Estimated by a model fitted to DFT

monoclinic ZrO2, F_O-Li_Zr complex
functional: surrogate HSE06
defect-pair binding energy for F_O(+1) + Li_Zr(0) → F_O–Li_Zr(+1): 0.6 eV

Y2O3 (Ia-3), interstitial Na diffusion, bixbyite, charge +1
functional: estimated HSE06
hopping barrier for long-range diffusion: 1.4 eV

Y3Al5O12 (Ia-3d), Cd atom at an interstitial site [0], garnet
functional: surrogate r2SCAN
migration barrier: 0.54 eV

HfZrO4 (Pc), Ge_Zr-Co_i complex, an ordered alloy
functional: surrogate HSE06
remark: shallow levels aren't counted
transition level above valence band (+4/+3): 0.82 eV

3C-SiC (F-43m), F on Si's site next to In on Si's site
functional: surrogate HSE06
association energy for F_Si(+1) + In_Si(-1) → F_Si–In_Si(0): 1.18 eV

bixbyite In2O3, extra, interstitial Li atom beside a Co interstitial
functional: ML-HSE06
binding energy with the Fermi level at the host's own trapped hole's level: -0.88 eV

diamond-cubic Ge, Al_Ge-Mn_i complex
functional: surrogate HSE06
binding energy (positive if they attract) (between neutral defects): 1.21 eV

alpha-quartz GeO2, F_O substitutional defect in the first coordination shell of the Zr_Ge substitutional defect
functional: ML-HSE06
binding energy when E_F lies at the conduction band's bottom: 0.53 eV

HfO2 (P21/c), N substituting O and migrating via a O vacancy with charge +1, monoclinic
functional: ML-estimated r2SCAN
migration barrier: 2.26 eV

rhombohedral LaAlO3 (R-3c), P atom occupying an Al site beside substitutional Ca on the Al sublattice
functional: ML-predicted HSE06
binding energy evaluated at mid-gap: 0.54 eV

α-quartz SiO2, complex of Li substituting for Si and the As-on-Si substitution at nearest-neighbour separation
functional: ML-HSE06
stabilization energy of the pair in As_Si(+1) + Li_Si(-3) → As_Si–Li_Si(-2): 3.5 eV

wurtzite AlN, 0 state of interstitially diffusing Ti
functional: ML-estimated r2SCAN
migration barrier: 2.26 eV

zinc-blende ZnTe, one Sc atom in place of a host Zn atom and Be occupying one Zn site on neighbouring sites
functional: ML-predicted HSE06
reaction energy gain for Be_Zn(0) + Sc_Zn(+1) → Be_Zn–Sc_Zn(+1): 0.12 eV

β-Ga2O3, complex of a single N atom replacing O and one Sr atom in place of a host Ga atom at nearest-neighbour separation
functional: ML-predicted HSE06
neutral-state association energy: 1.07 eV

zinc-blende ZnS (F-43m), one Ca atom in place of a host Zn atom as a nearest neighbour of an interstitial F atom
functional: estimated HSE06
defect-pair binding energy for Ca_Zn(0) + F_i(-1) → Ca_Zn–F_i(-1): 0.47 eV

C (Fd-3m), complex of interstitial O and one F atom in an interstitial position at nearest-neighbour separation
functional: estimated HSE06
binding energy at E_F = mid-gap: 1.19 eV

zinc-blende InP (F-43m), nearest-neighbour pair of Cd on the In sublattice and F occupying one P site
functional: ML-predicted HSE06
remark: shallow levels aren't counted
transition level above valence band (+1/-1): 1.31 eV

hexagonal GaN, Na at a Ga site next to a Na atom at an interstitial site
functional: ML-estimated HSE06
remark: shallow levels aren't counted
energy of the 0/-1 transition above the valence band top: 0.64 eV

alpha-Al2O3 (R-3c), C on the Al sublattice with one Be atom in place of a host Al atom as its nearest neighbour
functional: ML-predicted HSE06
binding energy (positive if they attract) (Be_Al(+1) + C_Al(+1) → Be_Al–C_Al(+2)): 1.14 eV

zinc-blende GaP (F-43m), aluminum on the gallium site next to sulfur on the phosphorus site
functional: ML-estimated HSE06
Fermi-level-dependent binding energy at mid-gap: 0.07 eV

wurtzite ZnO (P63mc), vacant O site directly beside a single Co interstitial
functional: ML-HSE06
binding energy for v_O(+2) + Co_i(+2) → v_O–Co_i(+4): -1.53 eV

zinc-blende SiGe, F on Ge's site next to interstitial Be, an ordered alloy
functional: surrogate HSE06
remark: shallow levels aren't counted
thermodynamic +2/+1 level above the valence band: 0.1 eV

bulk hexagonal BN, complex of a Br_N substitution and a missing boron atom
functional: surrogate HSE06
remark: shallow levels aren't counted
+1/-1 level relative to the VBM: 2.87 eV

In0.5Ga0.5As, with In and Ga in alternate (001) planes (the real alloy is mostly random), one C atom in place of a host Ga atom and the N-on-As substitution on neighbouring sites
functional: surrogate HSE06
binding energy with pair and constituents neutral: 0.06 eV

CdTe, Hf_Cd-V_Cd pair with charge 0, zinc-blende
functional: surrogate HSE06
diffusion barrier: 1.66 eV

Si (Fd-3m), Na migration by the vacancy mechanism, diamond-cubic, on Si's site, paired with a vacancy of Si, charge -2
functional: ML-estimated r2SCAN
rate-limiting migration barrier: 2.26 eV

hafnon, HfSiO4, Zn-on-Hf substitution directly beside interstitial Na
functional: ML-estimated HSE06
remark: shallow levels aren't counted
0/-1 level, VBM-referenced: 0.85 eV

tetragonal SrTiO3, first-neighbour pair formed by an interstitial C atom and the Co interstitial
functional: surrogate HSE06
remark: shallow levels aren't counted
ε(-1/-2) referenced to the valence band edge: 3.39 eV

InGaZnO4 (P2/m), Be atom occupying an In site paired with a W atom occupying an In site, an ordered alloy
functional: ML-predicted HSE06
charge-neutral pair binding energy: 2.74 eV

zinc-blende ZnSe, nearest-neighbor pair of Y at a Zn site and Ti substituting for Zn
functional: ML-HSE06
binding energy, neutral complex from neutral partners: 0.16 eV

aluminum arsenide (AlAs), vanadium interstitial migration, q = +1
functional: estimated r2SCAN
migration barrier: 1.29 eV

fluorite CaF2, Cl at an interstitial site directly beside one H atom in an interstitial position
functional: ML-predicted HSE06
remark: shallow levels aren't counted
thermodynamic +2/+1 level above the valence band: 1.85 eV